Q: What does ML-r²SCAN+rVV10 give for a dilute Ag solute in Sb in R-3m?
A: The solution energy relative to the elemental solute is 0.87 eV.

Task: estimate the ML-r2SCAN meta-GGA result for a dilute Rh solute in In in I4/mmm.
Answer: solution energy relative to the elemental solute -0.12 eV

Task: estimate the ML-r2SCAN meta-GGA result for a dilute As solute in hexagonal La in P63/mmc.
Answer: solution energy relative to the elemental solute -2.36 eV